Within ML-r²SCAN+rVV10 with HSE06 band edges, the WO<sub>3</sub> (001)–Pb (111) interface is found to have an E<sub>c</sub> − E<sub>F</sub> at the interface of 0.28 eV.